## Cu41Ni38Si18P3 glass (at.%)
ML-r²SCAN results
remark: a learned potential made the glass
gravimetric density: 7.94 g/cm^3

## BaPtAl (Pnma), neutral Pt vacancy, Pt-rich growth conditions
ML-r²SCAN results
formation enthalpy: 2.60 eV

## interface between CoZn13 and O-terminated diamond (001)
ML-r2SCAN with HSE06 band edges results
remark: this method failed a lab check
electron barrier height: 3.49 eV

## V8Cr2Ga3 (P4/m), (2 0 1) surface
ML-LDA results
E_vac − E_F: 4.48 eV

## amorphous Ge30As9Te24S37
ML-HSE results
remark: a learned potential made the glass
estimated bandgap without tail states: 1.84 eV

## NaCrAsPS7 (P1)
ML-HSE results
estimated electronic band gap: 2.63 eV

## Zr2SnS6 (C2/m), Al dopant on a Zr site, at the allowed chemical potentials that minimize its formation energy
ML-r2SCAN+rVV10 with HSE06 band edges results
remark: further charges may be stable
defect formation energy at mid-gap: 1.00 eV

## junction between Si1−xGex (x = 0.9375) and Si1−xSnx (x = 0.09375), pseudomorphic on Ge(110)
ML-HSE06 + SOC results
remark: this method failed a lab check
VBO (Si0.0625Ge0.9375 relative to Si0.90625Sn0.09375): 0.40 eV

## junction between GaSb and InP1−xSbx (x = 0.125), pseudomorphic on InAs(001)
ML-HSE06 + SOC results
remark: this method failed a lab check
VBO (GaSb relative to InP0.875Sb0.125): 0.65 eV

## interface between ZrPd3 and 3C-SiC (110)
ML-r2SCAN with HSE06 band edges results
remark: this method failed a lab check
electron barrier height: 0.65 eV

## tetragonal MgF2 (110)/cubic Xe (110)
ML-r2SCAN+rVV10 with HSE06 band edges results
VBO (MgF2 relative to Xe): -3.46 eV

## amorphous Cu18Ga7Ge23Te41Se11 (at.%)
ML-r2SCAN+D3 results
remark: a learned potential made the glass
formation energy per atom: -0.17 eV atom⁻¹

## Ca2BiAlO6 (P21/c)
ML-r²SCAN results
electron band mass: 0.63 m₀

## BL HfTeSe
ML-r2SCAN+rVV10 results
remark: this method failed a lab check
ideal work of separation: 0.287 J/m²

## GdIrO3 (R-3)
ML-r2SCAN+U results
hole eff. mass: 2.89 m₀

## Fe2NiPt9 (P4/mmm)
ML-r²SCAN results
bare plasma frequency ω_pl: 4.82 eV